Approximate values: calculated results with some random noise added.

The binding energy Eb for neutral pair from neutral constituents (positive if bound) obtained with approximate HSE for an indium-vacancy complex in Ge is 1.7 eV.
The approximate HSE prediction for the binding energy Eb for neutral pair from neutral constituents (positive if bound) of sulfur substituting for phosphorus neighboring nitrogen substituting for phosphorus in InP (indium phosphide) is about 0.03 eV.
Modelling a hydrogen interstitial neighboring nitrogen substituting for phosphorus in GaP (gallium phosphide) with approximate HSE, one finds that the binding energy Eb for neutral pair from neutral constituents (positive if bound) is 1.30 eV.
Evaluating the binding energy Eb for neutral pair from neutral constituents (positive if bound) for Li on Al's site next to Sc on Al's site in wurtzite AlN (P63mc) with approximate HSE gives 0.5 eV.
The binding energy Eb for neutral pair from neutral constituents (positive if bound) that approximate HSE assigns to a gallium antisite on the arsenic site neighboring an arsenic antisite on the gallium site in GaAs (gallium arsenide) is 2.9 eV.
Checked the approximate HSE binding energy Eb for neutral pair from neutral constituents (positive if bound) for O on S's site next to a vacancy of S in 2H-WS2 (P63/mmc) and got about -0.2 eV.
What does approximate HSE give for the binding energy Eb for neutral pair from neutral constituents (positive if bound) of a tin substitutional neighboring a beryllium substitutional in C (Fd-3m)? about 5.6 eV.
In the case of silicon substituting for boron neighboring sulfur substituting for nitrogen in BN (F-43m), the binding energy Eb for neutral pair from neutral constituents (positive if bound) from approximate HSE is 0.90 eV.
Next is Al on Ga's site next to Zr on Ga's site in β-Ga2O3 (C2/m), where approximate HSE puts the binding energy Eb for neutral pair from neutral constituents (positive if bound) at about 0.0 eV.
Property: binding energy Eb for neutral pair from neutral constituents (positive if bound); system: an oxygen antisite on the nitrogen site neighboring boron substituting for silicon in Si2N2O (Cmc2_1); approximate HSE value: about 4.99 eV.
In the case of a hydrogen interstitial neighboring a missing indium atom in InGaZnO4 (indium gallium zinc oxide) (P2/m, ordered arrangement of the alloy atoms) (remark: the host may rearrange around v_In–H_i(0); the host may rearrange around v_In(0)), the binding energy Eb for neutral pair from neutral constituents (positive if bound) from approximate HSE is 3.35 eV.
Applied to yttrium substituting for zirconium neighboring fluorine substituting for oxygen in ZrSiO4 (I4_1/amd), approximate HSE gives the binding energy Eb for neutral pair from neutral constituents (positive if bound) as about 6.60 eV.
Note on a missing copper atom neighboring chlorine substituting for oxygen in cuprite Cu2O (remark: the host may rearrange around v_Cu(0)): binding energy Eb for neutral pair from neutral constituents (positive if bound) with approximate HSE is about 3.1 eV.
The approximate HSE functional places the binding energy Eb for neutral pair from neutral constituents (positive if bound) for a missing sulfur atom neighboring niobium substituting for tungsten in tungstenite (WS2) (P6_3/mmc) at about -0.16 eV.
The approximate HSE number for the binding energy Eb for neutral pair from neutral constituents (positive if bound) of a zirconium–oxygen divacancy in HfZrO4 (hafnium zirconium oxide) (Pc, ordered arrangement of the alloy atoms) (remark: the host may rearrange around v_O–v_Zr(0); v_Zr(0) can rearrange into a lower defect; the host may rearrange around v_Zr(0); v_Zr can rearrange into a lower defect) is 6.27 eV.
The short answer is that the approximate HSE binding energy Eb for neutral pair from neutral constituents (positive if bound) for carbon substituting for arsenic neighboring beryllium substituting for gallium in GaAs (gallium arsenide) is -0.58 eV.
